Machine-learning estimates for possibly hypothetical materials (not first-principles results).

We ran ML-r2SCAN+D3 on amorphous Au0.28Si0.29S0.43 (remark: a learned potential made the glass) and found that its predicted electronic band gap ignoring tail states is 2.11 eV. When amorphous Ti0.4Y0.35Si0.25O1.825 is calculated with ML-HSE06 (remark: a learned potential made the glass), the predicted E_g including tail states is 4.48 eV. We ran ML-HSE06 on amorphous silicon strontium aluminum oxynitride (Sr/(Si+Sr+Al) = 0.28, Al/(Si+Sr+Al) = 0.07, N/(N+O) = 0.31) (remark: a learned potential made the glass) and found that its predicted E_g including tail states is 4.29 eV. When amorphous Si0.25As0.26Te0.49 is calculated with ML-HSE06 (remark: a learned potential made the glass), the predicted electronic band gap ignoring tail states is 1.65 eV. When amorphous Ga0.1As0.39Se0.51 is calculated with ML-r2SCAN+D3 (remark: a learned potential made the glass), the predicted electronic band gap ignoring tail states is 1.58 eV. When amorphous magnesium silicon oxynitride (Si/(Mg+Si) = 0.3, N/(N+O) = 0.27) is calculated with ML-HSE06 (remark: a learned potential made the glass), the predicted E_g including tail states is 3.77 eV. We ran ML-r2SCAN+D3 on amorphous Ga0.29Sc0.08Ge0.06Se0.57 (remark: a learned potential made the glass) and found that its predicted electronic band gap ignoring tail states is 2.03 eV. When amorphous Ge0.1Sb0.25Te0.16Se0.27S0.22 is calculated with ML-HSE06 (remark: a learned potential made the glass), the predicted electronic band gap ignoring tail states is 1.98 eV. We ran ML-r2SCAN+D3 on amorphous Al0.19Ge0.39Te0.42 (remark: a learned potential made the glass) and found that its predicted electronic band gap ignoring tail states is 1.25 eV. When amorphous Si0.48Ti0.38Al0.14O1.93 is calculated with ML-HSE06 (remark: a learned potential made the glass), the predicted E_g including tail states is 4.43 eV. When amorphous silicon tantalum aluminum oxynitride (Ta/(Si+Ta+Al) = 0.22, Al/(Si+Ta+Al) = 0.09, N/(N+O) = 0.28) is calculated with ML-HSE06 (remark: a learned potential made the glass), the predicted E_g including tail states is 3.51 eV. When amorphous As74Y26 oxynitride with 36% N is calculated with ML-r²SCAN (remark: a learned potential made the glass), the predicted E_g including tail states is 2.68 eV.